# Learned estimates of DFT results for materials that may not exist (not first-principles results)

ML-HSE06 predicts that the (0 0 1) surface of nickel tungsten sulfide (NiW₄S₈) [P2₁/m] (from the bulk band edges) has a valence band maximum below the vacuum level of 5.26 eV.
ML-HSE06 predicts that the (100) surface of Ba4NaNbSnO9 [Pnma] (from the bulk band edges) has a valence band maximum below the vacuum level of 5.78 eV.
ML-HSE06 gives SiZrO₄(0 1 0) [P2₁/c] (from the bulk band edges) a valence band maximum below the vacuum level of 9.03 eV.
ML-HSE06 predicts that La₃NaGeS₇(101̄2) [P6₃] (from the bulk band edges) has a valence band maximum below the vacuum level of 5.56 eV.